K2Sr2NiAs2S2 [Cmcm], (010) surface, from the bulk band edges
functional: ML-HSE06
VBM depth below vacuum: 2.5 eV

junction between In0.3125Ga0.6875P0.5625Sb0.4375 and Hg0.0625Zn0.125Cd0.8125Se, coherently strained to (001)-oriented GaAs
functional: ML-HSE06 with spin–orbit coupling
remark: this method failed a lab check
band offset VBM(In0.3125Ga0.6875P0.5625Sb0.4375) − VBM(Hg0.0625Zn0.125Cd0.8125Se): 1.0 eV